| formula | method | remark | formation energy E_f [eV per atom] |
|---|---|---|---|
| amorphous zirconium silicon lanthanum oxide (Si/(Zr+Si+La) = 0.21, La/(Zr+Si+La) = 0.1) | ML-r²SCAN+rVV10 | a learned potential made the glass | -3.53 |
| amorphous Fe-P-Co (27 at.% P and 16 at.% Co, balance Fe) | ML-r2SCAN | a learned potential made the glass | -0.17 |
| amorphous Ni40Ti36Hf24 oxide | ML-r²SCAN+rVV10 | a learned potential made the glass | -2.95 |
| amorphous Fe69Ge24C7 | ML-r2SCAN | a learned potential made the glass | 0.13 |
| amorphous GeTeSe (atomic ratio Ge:Te:Se = 20:50:30) | ML-r²SCAN+rVV10 | a learned potential made the glass | -0.02 |
| amorphous HfLaSiBaON (18.8 at.% Hf, 13.6 at.% La, 3.4 at.% Si, 1.9 at.% Ba, 53.6 at.% O and 8.7 at.% N) | ML-r²SCAN+rVV10 | a learned potential made the glass | -3.37 |
| amorphous zirconium scandium oxide (Zr₀.₈₉Sc₀.₁₁O₁.₉₄₅) | ML-r²SCAN+rVV10 | a learned potential made the glass | -3.68 |
| amorphous Fe-N-Nb (42 at.% N and 15 at.% Nb, balance Fe) | ML-r2SCAN | a learned potential made the glass | -0.28 |
| amorphous AlSiON (22.7 at.% Al, 21.8 at.% Si, 11.7 at.% O and 43.9 at.% N) | ML-r²SCAN+rVV10 | a learned potential made the glass | -1.58 |
| amorphous Ni-Zr-Hf (19 at.% Zr and 18 at.% Hf, balance Ni) | ML-r2SCAN | a learned potential made the glass | -0.36 |
| amorphous HfAlON (33.7 at.% Hf, 6.9 at.% Al, 22.6 at.% O and 36.8 at.% N) | ML-r²SCAN+rVV10 | a learned potential made the glass | -2.39 |
| amorphous Ga-Sb-In-Te (15 at.% Sb, 9 at.% In and 6 at.% Te, balance Ga) | ML-r²SCAN+rVV10 | a learned potential made the glass | 0.09 |
| amorphous Hf39Zr39Al12Ta10 oxide | ML-r²SCAN+rVV10 | a learned potential made the glass | -3.57 |
| amorphous Ti-Nb-Zr-Si (29 at.% Nb, 8 at.% Zr and 7 at.% Si, balance Ti) | ML-r2SCAN | a learned potential made the glass | 0.02 |
| amorphous silicon aluminum phosphorus oxide (Al/(Si+Al+P) = 0.38, P/(Si+Al+P) = 0.07) | ML-r²SCAN+rVV10 | a learned potential made the glass | -2.98 |
| amorphous CaBON (37.7 at.% Ca, 16.1 at.% B, 14.8 at.% O and 31.4 at.% N) | ML-r²SCAN+rVV10 | a learned potential made the glass | -1.88 |